Surrogate-model predictions

Calculations on hexagonal Nb₄AlC₃(0001) on a Fe2P-type Pd₂Si(112̄1) substrate with estimated r2SCAN+rVV10 yield an ideal work of separation of 3.95 J/m2.

With estimated r2SCAN+rVV10, we obtain for cubic LaRu₂(110) on a hexagonal TiB₂(0001) substrate an ideal work of separation of 5.81 J/m2.

With estimated r2SCAN+rVV10, we obtain for face-centered cubic Pt(100) on a trigonal MgI₂(0001) substrate (remark: this method failed a lab check: work of separation) an ideal work of separation of 0.59 J/m2.

Calculations on NbC(110) covered by Ni(111) with estimated r2SCAN+rVV10 (remark: this method has passed no lab check, and failed one on pairs that react) yield an ideal work of separation of 4.41 J/m2.

Calculations on cubic LaTe(100) on a face-centered cubic Au(100) substrate with estimated r2SCAN+rVV10 yield an ideal work of separation of 1.87 J/m2.

Calculations on tetragonal Mo₂N(001) on a tetragonal LaOCl(001) substrate with estimated r2SCAN+rVV10 (remark: this method failed a lab check: work of separation) yield an ideal work of separation of 0.75 J/m2.

With estimated r2SCAN+rVV10, we obtain for cubic V₃Sb(100) on a monoclinic NbSe₃(001) substrate an ideal work of separation of 2.4 J/m2.

Calculations on tetragonal Mn₂Au(110) on an orthorhombic PbBr₂(001) substrate with estimated r2SCAN+rVV10 (remark: this method failed a lab check: work of separation) yield an ideal work of separation of 0.72 J/m2.

With estimated r2SCAN+rVV10, we obtain for W₂C(111) covered by Be(0001) (remark: this method has passed no lab check, and failed one on pairs that react) an ideal work of separation of 3.17 J/m2.

Calculations on hexagonal TaB₂(0001) on a cubic ZrB₁₂(100) substrate with estimated r2SCAN+rVV10 yield an ideal work of separation of 4.95 J/m2.

Calculations on orthorhombic BaPd(010) on a hexagonal Ru(0001) substrate with estimated r2SCAN+rVV10 yield an ideal work of separation of 1.95 J/m2.

With estimated r2SCAN+rVV10, we obtain for Pu2C3-type Y₂C₃(100) on an orthorhombic FeB(210) substrate an ideal work of separation of 2.5 J/m2.

With estimated r2SCAN+rVV10, we obtain for mullite-type Bi₂Al₄O₉(010) on a tetragonal SnO₂(100) substrate an ideal work of separation of 0.56 J/m2.

Calculations on NaCl-type GdSb(100) on a hexagonal TaB₂(101̄2) substrate with estimated r2SCAN+rVV10 yield an ideal work of separation of 2.49 J/m2.

With estimated r2SCAN+rVV10, we obtain for ζ-Fe2N-type W₂C(101) on a cubic Rb₂Te(111) substrate (remark: this method failed a lab check: work of separation) an ideal work of separation of 0.84 J/m2.

Calculations on R-3m As(0001) on Cmc21 Ag2GeS3(010) with estimated r2SCAN+rVV10 (remark: this method failed a lab check: work of separation) yield an ideal work of separation of 0.49 J/m2.

Calculations on P-43m Cu3TaSe4(110) on Cmc21 Sr2Nb2O7(010) with estimated r2SCAN+rVV10 yield an ideal work of separation of 0.65 J/m2.

Calculations on cubic TiC(100) on a cubic GeTe(100) substrate with estimated r2SCAN+rVV10 (remark: this method failed a lab check: work of separation) yield an ideal work of separation of 1.03 J/m2.

Calculations on rhombohedral ZrCl₂(0001) on a tetragonal BaHfN₂(001) substrate with estimated r2SCAN+rVV10 yield an ideal work of separation of 0.33 J/m2.

With estimated r2SCAN+rVV10, we obtain for hexagonal SrAg₅(101̄0) on a tetragonal Sn(110) substrate an ideal work of separation of 1.64 J/m2.

Calculations on orthorhombic Sn₂S₃(001) on a B1 MgO(100) substrate with estimated r2SCAN+rVV10 yield an ideal work of separation of 0.36 J/m2.

With estimated r2SCAN+rVV10, we obtain for C49 ZrSi₂(010) on a tetragonal SnO₂(100) substrate (remark: this method failed a lab check: work of separation) an ideal work of separation of 3.64 J/m2.

Calculations on cubic FeRh(111) on an orthorhombic Y₄C₅(010) substrate with estimated r2SCAN+rVV10 yield an ideal work of separation of 3.8 J/m2.

With estimated r2SCAN+rVV10, we obtain for Fm-3m AcH2(110) on Fd-3m Mg2GeO4(110) (remark: this method failed a lab check: work of separation) an ideal work of separation of 2.47 J/m2.

Calculations on cubic CoSi₂(111) on a D019 Ti₃Al(0001) substrate with estimated r2SCAN+rVV10 yield an ideal work of separation of 3.93 J/m2.

With estimated r2SCAN+rVV10, we obtain for tetragonal Nb₅Ge₃(211) on a tetragonal CoSn₂(101) substrate an ideal work of separation of 2.46 J/m2.

Calculations on B1 CdO(100) on an orthorhombic antiperovskite Ba₃GeO(010) substrate with estimated r2SCAN+rVV10 yield an ideal work of separation of 0.95 J/m2.

With estimated r2SCAN+rVV10, we obtain for HfGeO₄(112) covered by Au(001) (remark: this method failed a lab check: a work of adhesion's change between two substrates) an ideal work of separation of 1.04 J/m2.

Calculations on cubic Fe(110) on a monoclinic MnPS₃(001) substrate with estimated r2SCAN+rVV10 (remark: this method failed a lab check: work of separation) yield an ideal work of separation of 1.74 J/m2.

Calculations on Pnma SrNbO3(010) on Fm-3m BaO(100) with estimated r2SCAN+rVV10 (remark: this method failed a lab check: work of separation) yield an ideal work of separation of 2.79 J/m2.

Calculations on P63/mmc V2AlC(0001) on Pm-3m HoTl(100) with estimated r2SCAN+rVV10 yield an ideal work of separation of 3.45 J/m2.

Calculations on P63mc GaN(11-20) on Pm-3m Rb3AuO(110) with estimated r2SCAN+rVV10 yield an ideal work of separation of 0.62 J/m2.